Estimates for ideal, clean interfaces

{"compound": "Fm-3m cesium fluoride (100) grown on C2/m Gd3BiO3(100)", "method": "ML-predicted r2SCAN+rVV10", "interface separation energy [J/m²]": 0.8}
{"compound": "P4/mmm NbRu(101) grown on C2/c neodymium niobate (010)", "method": "ML-predicted r2SCAN+rVV10", "remark": "this method failed a lab check: work of separation", "interface separation energy [J/m²]": 1.9}
{"compound": "Fm-3m copper(111) grown on P-3m1 AgScSe2(10-12)", "method": "ML-predicted r2SCAN+rVV10", "remark": "this method failed a lab check: work of separation", "interface separation energy [J/m²]": 1.4}
{"compound": "P4/mmm BaNb4O6(001) grown on P-421m barium tritelluride (001)", "method": "ML-predicted r2SCAN+rVV10", "remark": "this method failed a lab check: work of separation", "interface separation energy [J/m²]": 0.7}
{"compound": "Pnnm copper diselenide (010) grown on Pmc21 AlGaN2(100) [wurtzite (11-20)]", "method": "ML-predicted r2SCAN+rVV10", "remark": "this method failed a lab check: work of separation", "interface separation energy [J/m²]": 0.6}
{"compound": "Fm-3m BaF2(111) on C2/c CaGa4O7(20-1)", "method": "ML-predicted r2SCAN+rVV10", "interface separation energy [J/m²]": 0.9}
{"compound": "Cmcm calcium sulfate (100) grown on R-3m boron subphosphide (0001)", "method": "ML-predicted r2SCAN+rVV10", "interface separation energy [J/m²]": 0.9}
{"compound": "Pm-3m ScRh3(111) on P-31m Ta2N(10-10)", "method": "ML-predicted r2SCAN+rVV10", "interface separation energy [J/m²]": 4.5}
{"compound": "C2/m magnesium metavanadate (001) grown on Cmce potassium peroxide (110)", "method": "ML-predicted r2SCAN+rVV10", "interface separation energy [J/m²]": 1.1}
{"compound": "Cmcm hafnium disilicide (010) grown on Fm-3m silver chloride (100)", "method": "ML-predicted r2SCAN+rVV10", "remark": "this method failed a lab check: work of separation", "interface separation energy [J/m²]": 1.9}
{"compound": "Pm-3m TiRe(111) grown on Im-3m tantalum(110)", "method": "ML-predicted r2SCAN+rVV10", "interface separation energy [J/m²]": 5.1}
{"compound": "I4/m Ta4N5(001) on I41/a HfGeO4(001)", "method": "ML-predicted r2SCAN+rVV10", "remark": "this method failed a lab check: work of separation", "interface separation energy [J/m²]": 2.2}
{"compound": "P63/mmc lithium peroxide (0001) grown on C2/m manganese phosphorus trisulfide (001)", "method": "ML-predicted r2SCAN+rVV10", "interface separation energy [J/m²]": 0.4}
{"compound": "I4/mmm TiAl3(101) on P3121 GeO2(10-11)", "method": "ML-predicted r2SCAN+rVV10", "remark": "this method failed a lab check: work of separation", "interface separation energy [J/m²]": 2.9}
{"compound": "Ia-3 indium oxide (100) grown on R-3m ScAlCO(01-12)", "method": "ML-predicted r2SCAN+rVV10", "interface separation energy [J/m²]": 1.7}
{"compound": "Fd-3m PrPt2(111) on Pnma BaCO3(001)", "method": "ML-predicted r2SCAN+rVV10", "remark": "this method failed a lab check: work of separation", "interface separation energy [J/m²]": 1.2}
{"compound": "cerium(111) in contact with lithium fluoride (110)", "method": "ML-predicted r2SCAN+rVV10", "remark": "this method failed a lab check: a work of adhesion's change between two substrates", "work of interfacial separation per unit area [J/m²]": 0.8}
{"compound": "P-31m ditantalum nitride (0001) grown on Fm-3m rhodium(111)", "method": "ML-predicted r2SCAN+rVV10", "interface separation energy [J/m²]": 6.4}
{"compound": "AgMg(110) in contact with zinc fluoride (100)", "method": "ML-predicted r2SCAN+rVV10", "remark": "this method has passed no lab check, and failed one on pairs that react", "work of interfacial separation per unit area [J/m²]": 1.1}
{"compound": "Im-3m tantalum(110) grown on P-421m barium triselenide (100)", "method": "ML-predicted r2SCAN+rVV10", "remark": "this method failed a lab check: work of separation", "interface separation energy [J/m²]": 3.6}
{"compound": "R-3m copper gallium oxide (01-12) grown on C2/c lithium orthotantalate (001)", "method": "ML-predicted r2SCAN+rVV10", "interface separation energy [J/m²]": 1.5}
{"compound": "F-43m boron phosphide (100) grown on P42/mnm zinc antimonate (100)", "method": "ML-predicted r2SCAN+rVV10", "interface separation energy [J/m²]": 3.5}
{"compound": "Fd-3m ScNi2(111) grown on I-42d silica(101)", "method": "ML-predicted r2SCAN+rVV10", "remark": "this method failed a lab check: work of separation", "interface separation energy [J/m²]": 3.3}
{"compound": "Pmmn Ag3Sn(001) grown on I4/m Ti5Te4(110)", "method": "ML-predicted r2SCAN+rVV10", "interface separation energy [J/m²]": 0.8}
{"compound": "Pm-3n trichromium silicide (110) grown on P21/c molybdenum dioxide (10-1)", "method": "ML-predicted r2SCAN+rVV10", "interface separation energy [J/m²]": 3.3}
{"compound": "R-3m SrSn2As2(0001) grown on I4/mcm Hf2Ge(101)", "method": "ML-predicted r2SCAN+rVV10", "interface separation energy [J/m²]": 1.4}
{"compound": "I4/mmm hafnium dihydride (101) grown on Cmcm indium phosphate (001)", "method": "ML-predicted r2SCAN+rVV10", "remark": "this method failed a lab check: work of separation", "interface separation energy [J/m²]": 2.1}
{"compound": "P63/mmc AlTi4N3(0001) on P-3m1 Ta2C(10-10)", "method": "ML-predicted r2SCAN+rVV10", "interface separation energy [J/m²]": 7.5}
{"compound": "P63/mmc AlTi4N3(0001) on Fm-3m Ca(110)", "method": "ML-predicted r2SCAN+rVV10", "interface separation energy [J/m²]": 1.9}
{"compound": "P21/c neodymium phosphate (001) grown on Fm-3m magnesium silicide (110)", "method": "ML-predicted r2SCAN+rVV10", "interface separation energy [J/m²]": 1.1}
{"compound": "P63/mmc Hf3Al3C5(0001) on F-43m ZnSe(100)", "method": "ML-predicted r2SCAN+rVV10", "remark": "this method failed a lab check: work of separation", "interface separation energy [J/m²]": 1.6}
{"compound": "P63/mmc copper(II) sulfide (0001) grown on P6/mmm BaAg5(0001)", "method": "ML-predicted r2SCAN+rVV10", "interface separation energy [J/m²]": 1.8}